Estimated by a model fitted to DFT

compound & symmetry & case & functional & result \\
\hline
h-BN & P63/mmc & one Ta atom in place of a host B atom immediately neighbouring an extra H atom between lattice sites & estimated HSE06 & binding energy (positive if they attract) (Ta_B(0) + H_i(-1) → Ta_B–H_i(-1)) 1.41 eV \\
α-quartz SiO2 & P3221 & Lu_Si-Si_O complex & ML-predicted HSE06 & equilibrium binding energy at the conduction band's bottom -0.61 eV \\